Please note that all values here are machine-learned estimates of the indicated method's results, not actual calculations or measurements. Some random noise has been added.

Using ML-DFT (r2SCAN), we find that the interfacial dopant segregation energy for amorphous yttrium oxide on SiGe(100) with an extra sodium atom between lattice sites at the interface (remark: an idealized interface; a learned potential made the glass) is -2.2 eV.
System: the tantalum(110)/tetragonal zirconia-structured hafnium oxide (001) junction incorporating 2.6 atoms of nitrogen per square nanometre (remark: not checked against measurements); functional: ML-DFT (r2SCAN); relaxed work of adhesion: 1.89 J m-2.
Estimated segregation energy (minimum dopant energy over interface sites minus its energy within the semiconductor) for interstitial boron in the interfacial region of trivanadium silicide/SiGe(100) (remark: an idealized interface) (ML-DFT (r2SCAN)): -4.2 eV.
The ML-hybrid DFT (HSE06) prediction for the neutral-interstitial binding energy of the defect in diamond-cubic Ge (Fd-3m) made by adding interstitial aluminum to a monovacancy with two Sb substituted in its first shell is about 4.47 eV.
Checked the ML-hybrid DFT (HSE06) binding energy (positive if they attract) (between neutral defects) for the Ni–Cu complex (Ni(Si)–Cuᵢ) in Si and got about 2.1 eV.
Using ML-DFT (r2SCAN), we find that the interfacial work of separation (both surfaces relaxed, impurity retained by the one that binds it more strongly) for nickel(001) on ruthenium dioxide (110) with 0.54 ML of zirconium trapped beneath the film (remark: not checked against measurements) is 2.4 J m-2.
Applied to a substitutional molybdenum atom paired with a substitutional niobium atom in diamond-cubic germanium, ML-hybrid DFT (HSE06) gives the pair binding energy for neutral defects (energy released on pairing) as 1.7 eV.
This section concerns the chromium(110)/niobium monoxide (110) interface after the addition of aluminum at 4.0 atoms per nm² (remark: this method has passed no lab check, and failed one on pairs that react), whose work of separation (relaxed separated slabs minus the joined interface, per unit area, with the impurity on its preferred side) in ML-r2SCAN+rVV10 is 3.30 J m-2.
The value we adopt for the ML-DFT (r2SCAN) best-site segregation energy of beryllium on a host lattice site where AuCu<sub>3</sub> meets silicon(100) (remark: an idealized interface) is -1.8 eV.
In this work, the complex binding energy (neutral pair from neutral constituents, > 0 is attractive) for the complex formed by an interstitial Al atom and Se at a substitutional site in Ge at the ML-hybrid DFT (HSE06) level is about 2.1 eV.
Our ML-r2SCAN+rVV10 estimate of the relaxed separation work for tin(100) on B-terminated scandium diboride (11-21) with 1.1e15 carbon atoms per square centimetre between them (remark: this method has passed no lab check, and failed one on pairs that react) is 0.7 J m-2.
The ML-hybrid DFT (HSE06) functional places the binding energy for neutral pair from neutral constituents (isolated defects minus complex) for the (Sn_In–Pt_i) defect complex in indium phosphide at about 0.20 eV.
Estimated interstitial trapping energy (energy before capture minus energy after, neutral charge states throughout) for a complex of one vacancy and four Ge on adjoining lattice sites in diamond cubic Si (Fd-3m) with one gold atom in an interstitial position attached (ML-hybrid DFT (HSE06)): 5.4 eV.
The predicted interface segregation energy for an extra titanium atom between lattice sites at the boundary between germanium(100) and a film of gold (remark: an idealized interface), using ML-DFT (r2SCAN), is about -3.3 eV.
With the ML-hybrid DFT (HSE06) functional, the binding energy (positive if they attract) (between neutral defects) for B on Si's site next to interstitial vanadium in diamond cubic Si (Fd-3m) works out to 2.30 eV.
Estimated total binding energy (energy released on assembling the neutral cluster from isolated neutral defects) for the vacancy-centred Ga2AsV cluster in diamond-cubic Ge (Fd-3m) (ML-hybrid DFT (HSE06)): about 2.29 eV.
